Formula & Symmetry & System & Theory & Remark & Result \\
\hline
rhombohedral La2GeS & R-3m, #166 & - & ML-r2SCAN+rVV10 & - & shear modulus of elasticity 38.2 GPa \\
SbOF & P21/c & (001) surface, from the bulk band edges & ML-DFT-r2SCAN & - & ionization potential 6.02 eV \\
Fm-3m NaCl(100) on Fd-3m ZnAl2O4(111) & - & - & ML-r2SCAN+rVV10 & this method failed a lab check & interfacial work of separation 1.28 J/m^2 \\
monoclinic MnNa2O2 & C2/c, #15 & - & ML-r2SCAN+U & - & effective hole mass 10.8 m0 \\